## AuCu on InP(001)
ML-r2SCAN with HSE06 band edges results
remark: this method failed a lab check
φBn: 0.44 eV

## RuSb on GaN(10-10)
ML-r2SCAN with HSE06 band edges results
remark: this method failed a lab check
φBn: 1.29 eV

## CaSi/α-Ga2O3 (11-20) Schottky contact
ML-r2SCAN with HSE06 band edges results
remark: this method failed a lab check
φBn: 0.06 eV

## YPb3/AlN (000-1) Schottky contact
ML-r2SCAN with HSE06 band edges results
remark: this method failed a lab check
φBn: 2.40 eV

## IrSn2 on SiGe(110)
ML-r2SCAN with HSE06 band edges results
remark: this method failed a lab check
φBn: 0.81 eV

## ZrCr2/β-Ga2O3 (100) Schottky contact
ML-r2SCAN with HSE06 band edges results
remark: this method failed a lab check
φBn: 0.23 eV

## NbN/4H-SiC (0001) Schottky contact
ML-r2SCAN with HSE06 band edges results
remark: this method failed a lab check
φBn: 1.48 eV

## WN/GaAs (110) Schottky contact
ML-r2SCAN with HSE06 band edges results
remark: this method failed a lab check
φBn: 0.47 eV

## Cr3Si/Ga2AsSb (110) Schottky contact
ML-r2SCAN with HSE06 band edges results
remark: this method failed a lab check
φBn: 0.05 eV

## Rh2Sb/CdS (000-1) Schottky contact
ML-r2SCAN with HSE06 band edges results
remark: this method failed a lab check
φBn: 0.52 eV

## NbCr2/N-terminated diamond (001) Schottky contact
ML-r2SCAN with HSE06 band edges results
remark: this method failed a lab check
φBn: 3.37 eV

## VPt/ZnS (001) Schottky contact
ML-r2SCAN with HSE06 band edges results
remark: this method failed a lab check
φBn: 1.19 eV

## Pd2Ge/Ge (110) Schottky contact
ML-r2SCAN with HSE06 band edges results
remark: this method failed a lab check
φBn: 0.60 eV

## NiP on Si(001)
ML-r2SCAN with HSE06 band edges results
remark: this method failed a lab check
φBn: 0.55 eV

## PdTe/Si (111) Schottky contact
ML-r2SCAN with HSE06 band edges results
remark: this method failed a lab check
φBn: 0.62 eV

## ErGa3/Ge (110) Schottky contact
ML-r2SCAN with HSE06 band edges results
remark: this method failed a lab check; 4f levels left out
φBn: 0.49 eV

## HfRh3 on GaN(000-1)
ML-r2SCAN with HSE06 band edges results
remark: this method failed a lab check
φBn: 1.22 eV

## W5Si3/GaN (10-10) Schottky contact
ML-r2SCAN with HSE06 band edges results
remark: this method failed a lab check
φBn: 0.70 eV

## ZrIr2 on ZnO(10-10)
ML-r2SCAN with HSE06 band edges results
remark: this method failed a lab check
φBn: -0.27 eV

## ErAu/Si (001) Schottky contact, with F segregated at the interface
ML-r2SCAN with HSE06 band edges results
remark: this method failed a lab check; 4f levels left out
φBn: 0.18 eV

## ErAu/AlN (10-10) Schottky contact
ML-r2SCAN with HSE06 band edges results
remark: this method failed a lab check; 4f levels left out
φBn: 2.54 eV

## Re/4H-SiC (000-1) Schottky contact
ML-r2SCAN with HSE06 band edges results
remark: this method failed a lab check
φBn: 1.20 eV

## YNi/InGaAs2 (001) Schottky contact
ML-r2SCAN with HSE06 band edges results
remark: this method failed a lab check
φBn: -0.35 eV

## Ta2Co/BAs (001) Schottky contact
ML-r2SCAN with HSE06 band edges results
remark: this method failed a lab check
φBn: 1.21 eV